# Estimates from a network trained on simulations (not first-principles results)

Calculations on a (001)-oriented Ti$_{7}$WVO surface in C222$_{1}$ with ML-r2SCAN meta-GGA yield a surface energy per unit area of 2.2 J/m^2.
With ML-r2SCAN meta-GGA, we obtain for amorphous Cu60Cr13Zr17Co10 (remark: a learned potential made the glass) a ΔE$_{f}$ of 0.1 eV/atom.
Calculations on Sr$_{2}$AgHg$_{2}$BS$_{10}$ in P2$_{1}$/m with ML-G0W0 with spin-orbit coupling yield an estimated energy gap of 2.5 eV.
With ML-r2SCAN meta-GGA, we obtain for YAgTeS in Cmm2 an average electron effective mass of 0.6 m_e.
Calculations on a (102)-oriented CoPtP surface in P4/nmm with ML-DFT (PBEsol) yield a vacuum work function of 5.1 eV.
With ML-r2SCAN meta-GGA, we obtain for Mg6GaAl in P4/mmm a ΔH$_{f}$ of 0.0 eV/atom.
With ML-r2SCAN+rVV10 with HSE06 band edges, we obtain for a rhombohedral Ti$_{5}$Al$_{2}$C$_{3}$(0001) contact to tetragonal CdZnTe$_{2}$(001) [zincblende (100)] (remark: this method failed a lab check) a Schottky barrier Φ$_{n}$ of 0.5 eV.
Calculations on Cs$_{2}$ZrAt$_{6}$ in Fm$\bar{3}$m with ML-r2SCAN+rVV10 yield a m$_{h}$* of 0.8 m_e.